# Estimates from a network trained on simulations for possibly hypothetical materials

compound & symmetry & system & theory & remark & result \\
\hline
P63/mcm Hf5Si3(10-10) on Pbcn BiVO4(010) & - & - & ML-r2SCAN+rVV10 with HSE06 band edges & this method failed a lab check & E$_c$ − E$_F$ at the interface 0.39 eV \\
Ni2SO & P63/mmc & (10-11) surface & ML-DFT-r2SCAN & - & γ$_{surf}$ 0.84 J m⁻² \\
manganese & P4$_1$32 & dilute limit of In doping & ML-DFT-r2SCAN & - & solution energy relative to the elemental solute 0.06 eV \\
gold & - & dilute limit of Ni doping & ML-DFT-r2SCAN & - & solution energy relative to the elemental solute 0.54 eV \\
a-Zr$_{0.8}$Pr$_{0.2}$O$_{1.9}$ gate dielectric on GaN & - & - & ML-r2SCAN with hybrid band edges & a learned potential made the glass; this method failed a lab check; 4f levels left out & conduction-edge offset (Zr$_{0.8}$Pr$_{0.2}$O$_{1.9}$ relative to GaN) 1.43 eV \\
KNb$_6$Se$_8$ & P-6 & - & ML-DFT-r2SCAN & - & electron-phonon resistivity at 300 K 274 μΩ-cm \\
SrPdF$_4$ & I4/mcm & - & ML-r2SCAN+rVV10 & - & estimated band gap E$_g$ 1.81 eV \\
Sr$_2$CaMoO$_6$ & P2$_1$/c & Sr-site Li (LiSr) & ML-r2SCAN with HSE06 band edges & further charges may be stable & (0/−1) acceptor level above the valence band 1.29 eV \\
trirutile MgSb$_2$O$_6$(100)/orthorhombic Te$_2$SO$_7$(010) junction & - & - & ML-r2SCAN+rVV10 with HSE06 band edges & - & valence band discontinuity ΔE$_v$ (positive if higher in MgSb$_2$O$_6$) 0.57 eV \\
ZnGeP2 & I-42d & Fe on Zn's site & ML-DFT-HSE06 & further charges may be stable & (0/−1) acceptor level above the valence band 1.24 eV \\
Bi$_3$Fe deposited on a-Al$_2$O$_3$ & - & - & ML-DFT-r2SCAN & a learned potential made the glass & work per unit area to separate the interface without relaxation 0.17 J m⁻² \\
Sr$_4$YO(BO$_3$)$_3$ & Cm & - & ML-DFT-r2SCAN & - & valence-band hole effective mass 3.7 m_0 \\
amorphous Si34Ge13Te43Se10 & - & - & ML-r2SCAN with HSE06's shift & a learned potential made the glass; this method failed a lab check & estimated Tauc gap energy E$_T$ 1.09 eV \\
TiAl(101) on an IrO$_2$(110) substrate & - & - & ML-r2SCAN+rVV10 & this method failed a lab check & separation work 4.93 J m⁻² \\
Ba(OH)$_2$·H$_2$O & Pmc2$_1$ & - & ML-DFT-HSE06 & - & estimated band gap E$_g$ 6.16 eV \\
amorphous Si78Al13Zr9 oxide & - & - & ML-r2SCAN+rVV10 & a learned potential made the glass & ΔE$_{form}$ -3.04 eV atom⁻¹ \\